Values estimated by a neural network for known or invented materials (not calculations):

When a-SnTeS (atomic ratio Sn:Te:S = 47:36:17) is calculated with ML-r2SCAN+rVV10 (remark: a learned potential made the glass), the Young's modulus is 25 GPa. When a-Ge₂₁Si₉.₃Ti₃O₆₆.₇ is calculated with ML-r2SCAN+rVV10 (remark: a learned potential made the glass), the density is 3.2 g/cm³. When a-GeSbTe (atomic ratio Ge:Sb:Te = 18:10:72) is calculated with ML-r2SCAN+D3 (remark: a learned potential made the glass), the formation energy is 0.1 eV/atom. When a TaAl₃/Ge(001) Schottky contact is calculated with ML-r2SCAN with HSE06 band edges (remark: this method failed a lab check), the electron barrier is 0.5 eV. When the (101) LuAcS₃ surface (Pnma, no. 62) is calculated with ML-r2SCAN+rVV10, the ionization potential is 5.7 eV. When the (110) surface of CaAu2In5 (Immm) is calculated with ML-r2SCAN, the surface energy is 0.6 J/m2. We ran ML-r2SCAN+rVV10 with HSE06 band edges on cubic GaAs(110) covered by rhombohedral B₆P(01-12) and found that its valence offset (film less substrate) is -1.2 eV. We ran ML-r2SCAN on a Nb₃Au₂/Ge(001) Schottky contact and found that its interface energy is 0.5 J/m².